Learned estimates of DFT results for materials that may not exist (not simulated directly).

| formula | space group | functional | root-mean-square Fermi velocity [×10⁵ m/s] |
|---|---|---|---|
| La3Al4Ge | I4/mcm | ML-r2SCAN | 2.81 |
| monoclinic FeMo₄ | C2/m | ML-r2SCAN | 4.56 |
| Ti3VAl2C2 | P3m1 | ML-r2SCAN | 3.22 |
| Ag6NiSi2 | P-62m | ML-r2SCAN | 7.26 |
| triclinic Ca₂CrGa₇ | P1 | ML-r2SCAN | 5.75 |
| Sc8Al6Fe5Bi2Rh3 | P2/m | ML-r2SCAN | 2.23 |
| KTi6Ru6Al2Bi2 | Pmm2 | ML-r2SCAN | 3.15 |
| Sr2Si12In7 | P-3 | ML-r2SCAN | 5.08 |